Learned estimates of DFT results for known or invented materials.

| Formula | Functional | Free energy of segregation to grain boundaries [eV] |
|---|---|---|
| iodine in nickel at 850 K | ML-r2SCAN meta-GGA | -1.30 |
| iron in platinum at 750 K | ML-r2SCAN meta-GGA | 0.09 |
| Se impurity in HCP Co at T = 800 K | ML-r2SCAN meta-GGA | -0.70 |
| niobium in palladium at 850 K | ML-r2SCAN meta-GGA | -0.07 |